Surrogate-model predictions

We ran ML-HSE06 on the 1NN complex of Ba occupying one Al site with Ca occupying one Al site in wurtzite AlN and found that its binding energy when E_F lies at the valence band's top is 0.33 eV.
We ran ML-predicted HSE06 on O in place of one C atom next to Y on the C site in 3C-SiC and found that its binding energy for O_C(+2) + Y_C(0) → O_C–Y_C(+2) is 1.21 eV.
We ran ML-HSE06 on the C interstitial with one Si atom in place of a host O atom as its nearest neighbour in α-quartz SiO2 [P3221] and found that its binding energy (positive if they attract) (Fermi level at the conduction band's bottom) is -0.41 eV.
We ran estimated HSE06 on beryllium substituting for hafnium next to interstitial chromium in monoclinic HfO2 and found that its complex binding energy for total charge +2 is 3.69 eV.
We ran surrogate HSE06 on a complex of a copper atom at an interstitial site and a Cu_i interstitial in wurtzite GaN and found that its fixed-charge binding energy for Cu_i(+1) + Cu_i(+2) → Cu_i–Cu_i(+3) is -0.6 eV.
We ran ML-predicted HSE06 on a nearest-neighbor pair of Mg replacing a Sn atom and Ca at a Sn site in rutile SnO2 [P42/mnm] and found that its binding energy (attraction positive) for Ca_Sn(0) + Mg_Sn(0) → Ca_Sn–Mg_Sn(0) is 1.79 eV.
We ran ML-estimated HSE06 on the K_Al-Cu_i complex in zinc-blende AlAs [F-43m] and found that its binding energy (positive if they attract) (K_Al(0) + Cu_i(+1) → K_Al–Cu_i(+1)) is 0.56 eV.
When a complex of Hf on the Ga sublattice and Fe on the Ga sublattice at nearest-neighbour separation in β-Ga2O3 [C2/m] is calculated with ML-estimated HSE06, the association energy for Fe_Ga(-1) + Hf_Ga(+1) → Fe_Ga–Hf_Ga(0) is 0.61 eV.
When Ga substituting for O paired with a Li_Cu substitution in cuprite Cu2O is calculated with ML-HSE06, the charge-conserving binding energy for Ga_O(+1) + Li_Cu(0) → Ga_O–Li_Cu(+1) is 0.33 eV.
We ran ML-predicted HSE06 on the first-neighbour pair formed by Sn occupying one B site and Sc at a site normally held by B in bulk hexagonal BN and found that its charge-neutral pair binding energy is 0.53 eV.
We ran ML-predicted HSE06 on Cd on Si's site next to interstitial Fe in β-Si3N4 and found that its neutral binding energy is 4.64 eV.
When the nearest-neighbour pair of substitutional Y on the Zn site and the B-on-In substitution in InGaZnO4 [P2/m] (an ordered alloy) is calculated with ML-estimated HSE06, the E_B (neutral) is 0.41 eV.
We ran surrogate HSE06 on the nearest-neighbour configuration of a single K interstitial and one Hf atom in place of a host Y atom in bixbyite Y2O3 and found that its Fermi-level-dependent binding energy at mid-gap is -0.07 eV.
When a nearest-neighbor pair of C at a P site and a C_In substitution in zinc-blende InP is calculated with ML-estimated HSE06, the binding energy with the Fermi level at mid-gap is 0.75 eV.
When the V_P-Cu_i complex in cubic GaP is calculated with estimated HSE06, the association energy for v_P(-1) + Cu_i(+1) → v_P–Cu_i(0) is 1.5 eV.
We ran estimated HSE06 on a complex of interstitial Fe and Fe at an interstitial site at nearest-neighbour separation in c-Si and found that its charge-conserving binding energy for Fe_i(0) + Fe_i(+1) → Fe_i–Fe_i(+1) is 0.34 eV.
When the Ca_Zr-W_Zr pair in monoclinic ZrO2 [P21/c] is calculated with surrogate HSE06, the binding energy evaluated at mid-gap is 1.1 eV.
When a complex of O in place of one F atom and a Ca vacancy in fluorite CaF2 is calculated with ML-HSE06, the equilibrium binding energy at mid-gap is -0.22 eV.
We ran ML-estimated HSE06 on the V_Ge defect paired with Sn substituting for Ge at nearest-neighbour distance in zinc-blende SiGe (an ordered alloy) and found that its binding energy of the complex formed via Sn_Ge(0) + v_Ge(-2) → Sn_Ge–v_Ge(-2) is 0.53 eV.
We ran ML-HSE06 on Si on the As site next to W at a B site in c-BAs and found that its binding energy of the complex formed via Si_As(-1) + W_B(+2) → Si_As–W_B(+1) is 1.32 eV.
When substitutional Ga on the O site and the Sc-on-Al substitution on neighbouring sites in sapphire (Al2O3) is calculated with ML-HSE06, the energy released by the reaction Ga_O(+5) + Sc_Al(0) → Ga_O–Sc_Al(+5) is 0.59 eV.
We ran estimated HSE06 on the La-on-Zn substitution adjacent to the Y-on-Zn substitution in wurtzite ZnO and found that its Fermi-level-dependent binding energy at the conduction band's bottom is -0.39 eV.
When the K_i defect as a nearest neighbour of one Ca atom in place of a host W atom in bulk 2H-WSe2 is calculated with estimated HSE06, the fixed-charge binding energy for Ca_W(-1) + K_i(+1) → Ca_W–K_i(0) is 0.66 eV.
When the Mo_In-C_i complex in bixbyite In2O3 is calculated with surrogate HSE06, the association energy for Mo_In(+1) + C_i(0) + e⁻ → Mo_In–C_i(0) is 1.54 eV.